According to ML-r²SCAN+rVV10, Pnma Cr3C(010) on I41/amd Mg2NF(101) (remark: this method failed a lab check) has an interfacial work of separation of 2.23 J/m². According to ML-HSE06 hybrid DFT, Am3Sc5O12 in P1 has an ε∞ of 4.26.